ML-HSE06 predicts that a Cl dopant on a Se site in BiRhSe [P213] (remark: further charges may be stable) has a transition level above valence band (+1/0) of 0.7 eV.
ML-r2SCAN with HSE06 band edges predicts that a Cl dopant on an O site in spinel zinc rhodate (remark: further charges may be stable) has a transition level above valence band (+1/0) of 2.4 eV.
ML-r2SCAN with HSE06 band edges gives W vacancy in TaW5O18(NO2) [Cmm2] (remark: further charges may be stable) a transition level above valence band (+1/0) of 1.0 eV.
ML-DD-RSH-CAM predicts that an interstitial H atom in NdPS [Pnma] (remark: further charges may be stable; 4f levels left out) has a transition level above valence band (+1/0) of 0.7 eV.
ML-r2SCAN with HSE06 band edges predicts that a vanadium dopant on a Ti site in titanium(IV) oxide [P21/c] (remark: further charges may be stable) has a transition level above valence band (+1/0) of 1.8 eV.
ML-r2SCAN+rVV10 with HSE06 band edges gives a Co dopant on a Cd site in ordered Mg0.75Cd0.25Te [P-43m] (remark: further charges may be stable) a transition level above valence band (+1/0) of 0.1 eV.
ML-HSE06 predicts that the O self-interstitial in NdSmGe2O7 [C2/m] (remark: further charges may be stable; 4f levels left out) has a transition level above valence band (+1/0) of 1.2 eV.
ML-HSE06 predicts that the Ag self-interstitial in KAgHfTe3 [P21/m] (remark: further charges may be stable) has a transition level above valence band (+1/0) of 0.8 eV.